Machine-learning estimates for possibly hypothetical materials (not simulated directly).

formula, space group, case, method, Em [eV]
Ca₂CoO₄, Fddd, "Co diffusion via vacancies, ion charge: 2, path: the easiest", ML-r2SCAN on a learned potential's paths, 1.35
ThPt3, P4/mmm, "Pt migration by the vacancy mechanism, path: the easiest", ML-r2SCAN on a learned potential's paths, 1.19
Li2Al7O2N6F, I-4m2, "F migration by the vacancy mechanism, charge: -1, path: the easiest", ML-r2SCAN on a learned potential's paths, 2.61
RuZr₃O₈, P1, "O diffusion via vacancies, ion charge: -2, path: the easiest", ML-HSE06 on a learned potential's paths, 0.79
Ba₅MgO₆, C2/m, "interstitial Ba (Baᵢ) diffusion, ion charge: 2, path: the easiest", ML-r2SCAN on a learned potential's paths, 0.52
Zn₄S₃O, P-43m, "interstitial Zn (Znᵢ) diffusion, ion charge: 2, path: the easiest", ML-r2SCAN+rVV10 on a learned potential's paths, 0.59
Zn₂MgWO₆, P2₁/c, "Mg diffusion via vacancies, ion charge: 2, path: the easiest", ML-r2SCAN on a learned potential's paths, 2.72
Pb3Al3Ge2SbO14, P321, "Pb migration by the vacancy mechanism, charge: 2, path: the easiest", ML-HSE06 on a learned potential's paths, 1.83
AgAlO₂, R-3m, "interstitial Ag (Agᵢ) diffusion, ion charge: 1, path: the easiest", ML-r2SCAN on a learned potential's paths, 0.13
HfSi₂, Cmcm, "Si diffusion via vacancies, path: the easiest", ML-r2SCAN on a learned potential's paths, 0.30
V₂AlSe, P6₃/mmc, "Al diffusion via vacancies, path: the easiest", ML-r2SCAN on a learned potential's paths, 0.98
SrZrO₃, Pm-3m, "Sr diffusion via vacancies, ion charge: 2, path: the easiest", ML-r2SCAN on a learned potential's paths, 2.98
RhZn₃, Pm-3m, "Zn diffusion via vacancies, path: the easiest", ML-r2SCAN on a learned potential's paths, 0.52
La₃NbO₇, C222₁, "La diffusion via vacancies, ion charge: 3, path: the easiest", ML-r2SCAN on a learned potential's paths, 1.91
Y₃CdO₇, Cmcm, "Y diffusion via vacancies, ion charge: 3, path: the easiest", ML-HSE06 on a learned potential's paths, 1.74
Mn3PdN, Pm-3m, "N migration by the vacancy mechanism, path: the easiest", ML-r2SCAN on a learned potential's paths, 2.36
CaNbRh, P4/nmm, "Rh migration by the interstitial mechanism, path: the easiest", ML-r2SCAN on a learned potential's paths, 0.72
NaHfSe2, R-3m, "Se migration by the vacancy mechanism, charge: -2, path: the easiest", ML-r2SCAN+rVV10 on a learned potential's paths, 1.43
RbMnIO₆, P312, "interstitial I (Iᵢ) diffusion, ion charge: 2, path: the easiest", ML-HSE06 on a learned potential's paths, 1.28
MnSi₁₂, Im-3, "Si diffusion via vacancies, path: the easiest", ML-r2SCAN on a learned potential's paths, 0.29
CuFeO₂, R-3m, "interstitial Fe (Feᵢ) diffusion, ion charge: 1, path: the easiest", ML-r2SCAN on a learned potential's paths, 0.97
InSb, F-43m, "In migration by the interstitial mechanism, charge: 3, path: the easiest", ML-r2SCAN+rVV10 on a learned potential's paths, 0.65
Cd₂As₂O₇, Fdd2, "Cd diffusion via vacancies, ion charge: 2, path: the easiest", ML-HSE06 on a learned potential's paths, 1.21
Nd₂W₃O₁₂, C2/c, "Nd diffusion via vacancies, ion charge: 3, path: the easiest", ML-r2SCAN on a learned potential's paths, 2.15
FePtSb₆, C2/m, "Sb diffusion via vacancies, path: the easiest", ML-r2SCAN+rVV10 on a learned potential's paths, 1.19
LaOF, R-3m, "La migration by the vacancy mechanism, charge: 3, path: the easiest", ML-r2SCAN on a learned potential's paths, 2.59
KBaScPoO₆, P4/nmm, "Po diffusion via vacancies, ion charge: 2, path: the easiest", ML-r2SCAN on a learned potential's paths, 2.89
KNa₃Fe₄O₈, Pma2, "O diffusion via vacancies, ion charge: -2, path: the easiest", ML-HSE06 on a learned potential's paths, 0.79
C₁₄H₂₀N₂O₁₀, P-1, "N diffusion via vacancies, ion charge: 2, path: the easiest", ML-HSE06 on a learned potential's paths, 1.19
Ca₅Si₂As₆, Pbam, "Ca diffusion via vacancies, ion charge: 2, path: the easiest", ML-HSE06 on a learned potential's paths, 0.57
Rh7Bi4Se4, C2/m, "Se migration by the interstitial mechanism, path: the easiest", ML-r2SCAN on a learned potential's paths, 0.61
Hf9Th2Cu4Sn7, C2/m, "Hf migration by the vacancy mechanism, path: the easiest", ML-r2SCAN on a learned potential's paths, 1.73